Machine-learning estimates, not calculations

Task: estimate the ML-predicted hybrid DFT (HSE06) result for Sn on Hf's site next to interstitial C in monoclinic HfO2 [P21/c] (remark: shallow levels aren't counted).
Answer: (-2/-4) CTL above the VBM 4.9 eV

Q: What does surrogate hybrid DFT (HSE06) give for a pair made of silicon on the aluminum site and interstitial nickel in alpha-aluminum(III) oxide (remark: shallow levels aren't counted)?
A: The (+1/-1) CTL above the VBM is 6.41 eV.

Q: What does ML-estimated hybrid DFT (HSE06) give for a pair made of calcium on the zirconium site and an oxygen self-interstitial in monoclinic zirconium(IV) oxide (remark: shallow levels aren't counted)?
A: The (0/-2) CTL above the VBM is 1.7 eV.

Task: estimate the estimated hybrid DFT (HSE06) result for a pair made of beryllium on the boron site and interstitial fluorine in h-boron nitride (remark: shallow levels aren't counted).
Answer: (0/-2) CTL above the VBM 2.7 eV

Q: What does ML-predicted hybrid DFT (HSE06) give for a pair made of zinc on the aluminum site and a nitrogen self-interstitial in aluminium nitride (remark: shallow levels aren't counted)?
A: The (0/-1) CTL above the VBM is 2.98 eV.

Q: What does ML-hybrid DFT (HSE06) give for a pair made of interstitial carbon and interstitial copper in alpha-quartz silicon(IV) oxide (remark: shallow levels aren't counted)?
A: The (-1/-3) CTL above the VBM is 7.76 eV.

Q: What does ML-hybrid DFT (HSE06) give for Sb on Si's site next to Se on C's site in 4H-SiC [P63mc] (remark: shallow levels aren't counted)?
A: The (+1/0) CTL above the VBM is 3.02 eV.